Within ML-DFT-r2SCAN, AlV6NiOs8 in Im-3m, cubic is found to have a shear modulus of 148 GPa.
Within ML-r²SCAN with HSE06's shift, non-crystalline Se48B36As16 (remark: a learned potential made the glass; this method failed a lab check) is found to have a predicted Tauc gap of 2.1 eV.
Within ML-DFT-r2SCAN, an amorphous SiO2/HfO2 stack with an oxide layer whose cations are 75% cesium and 25% lutetium (remark: a learned potential made the glass; this method failed a lab check; the HfO2 is largely crystalline) is found to have a threshold shift of -1.74 V.
a body-centered cubic Mo(100)/orthorhombic GeSe(100) Schottky contact was studied in ML-r²SCAN+rVV10 with HSE06 band edges (remark: this method failed a lab check), where its electron barrier equals 0.3 eV.